Formula	Space group	Theory	Result
Cu11Ge3Pd3Pt11	I4cm, tetragonal	ML-DFT-r2SCAN	plasma frequency 4.24 eV
LuSc3Se4	Pm-3m	ML-DFT-r2SCAN	plasma frequency 6.18 eV
Hf3Zr3NiSi2	P-62m	ML-DFT-r2SCAN	plasma frequency 3.33 eV
GdCo2Ge2	P4322, tetragonal	ML-DFT-r2SCAN	plasma frequency 2.33 eV
Ba2SrYSc2In6	F-43m, cubic	ML-DFT-r2SCAN	plasma frequency 3.47 eV
Nb2SbO6	C2/c, monoclinic	ML-r²SCAN, from the Fermi surface	mean plasma frequency 1.49 eV
ordered Mg0.5Zn0.5Au2	P4/mbm, tetragonal	ML-DFT-r2SCAN	plasma frequency 7.31 eV
GaSi4Sn3Mo16C8	P3m1, trigonal	ML-DFT-r2SCAN	plasma frequency 3.73 eV
Ca3Pt2Zn4	C2/m, monoclinic	ML-DFT-r2SCAN	plasma frequency 4.47 eV
W4Mo5	I4/mmm	ML-DFT-r2SCAN	plasma frequency 7.36 eV
ScPd2Sb	Pmmn, orthorhombic	ML-DFT-r2SCAN	plasma frequency 2.27 eV
Sn2Te3S3	Pm	ML-r²SCAN, from the Fermi surface	mean plasma frequency 1.44 eV
CaCo2Si	R-3m	ML-DFT-r2SCAN	plasma frequency 4.56 eV
Ca2Pt3ZnZr4	P-4m2, tetragonal	ML-DFT-r2SCAN	plasma frequency 2.83 eV
Y16GaFe6Co2Pt3	R-3m, rhombohedral	ML-DFT-r2SCAN	plasma frequency 1.72 eV
CaMnRhSi2	I-4m2, tetragonal	ML-DFT-r2SCAN	plasma frequency 3.30 eV
AgInSbSe4	Imma, orthorhombic	ML-DFT-r2SCAN	plasma frequency 2.09 eV
W6Mn6C	Fd-3m, cubic	ML-DFT-r2SCAN	plasma frequency 1.63 eV
Ga3Co8Si2Sn2Ge	P-62m, hexagonal	ML-DFT-r2SCAN	plasma frequency 3.34 eV
Y12AgZn3	P4/mmm, tetragonal	ML-DFT-r2SCAN	plasma frequency 1.90 eV
La6SnS4	Cmcm	ML-r²SCAN+rVV10	plasma frequency 2.23 eV
GdRhTe	Pnma, orthorhombic	ML-DFT-r2SCAN	plasma frequency 1.16 eV
Sr2Se4InSn3	P-4m2, tetragonal	ML-DFT-r2SCAN	plasma frequency 3.55 eV
Ga2In5Sn	I4/mmm	ML-DFT-r2SCAN	plasma frequency 8.86 eV
Ca2IrZn	Amm2, orthorhombic	ML-DFT-r2SCAN	plasma frequency 3.61 eV
HfNi7P2	I4/mmm, tetragonal	ML-DFT-r2SCAN	plasma frequency 3.45 eV
LaCoIr4	Pmma, orthorhombic	ML-DFT-r2SCAN	plasma frequency 2.98 eV
La2FeNiSi2	P-4m2, tetragonal	ML-DFT-r2SCAN	plasma frequency 1.99 eV
La3Zr4Zn5IrRh3	Cm, monoclinic	ML-DFT-r2SCAN	plasma frequency 2.51 eV
TiFeCAs	P-6m2, hexagonal	ML-DFT-r2SCAN	plasma frequency 2.60 eV
Sc2SbAl5	Amm2, orthorhombic	ML-DFT-r2SCAN	plasma frequency 4.49 eV
Zr4AlN	P4/mcc, tetragonal	ML-DFT-r2SCAN	plasma frequency 2.85 eV